formula & symmetry & method & valence-band density-of-states effective mass [m₀] \\
\hline
C8H8Ag2N4O5Te & P-1 & ML-r2SCAN+rVV10 & 7.9 \\
BaGd2ZnO5 & Pnma & ML-r2SCAN & 2.15 \\
AgCl$_{3}$GaI & P3m1 & ML-r2SCAN+rVV10 & 4.9 \\
Cl$_{3}$IN$_{4}$O$_{7}$ & P2 & ML-r2SCAN+rVV10 & 7.2 \\
C$_{6}$H$_{5}$Ni$_{2}$N$_{5}$ & P2$_{1}$/c & ML-r2SCAN+rVV10 & 7.4 \\
Cu$_{3}$Gd$_{4}$MoO$_{12}$ & P2$_{1}$/m & ML-r2SCAN & 7.2 \\
Al$_{5}$GaTe$_{8}$ & P$\bar{4}$2m & ML-r2SCAN+rVV10 & 2.64 \\
CaFRbSe & P4/nmm & ML-r2SCAN & 5.8 \\
Cr$_{2}$MgO$_{8}$Sb & P2$_{1}$/c & ML-r2SCAN+U & 4.0 \\
BaCa$_{2}$H$_{6}$ & Immm & ML-r2SCAN & 0.84 \\
Al$_{2}$GeS$_{4}$ & Cccm & ML-r2SCAN & 1.90 \\
F$_{6}$HTa & R$\bar{3}$ & ML-r2SCAN & 23.8 \\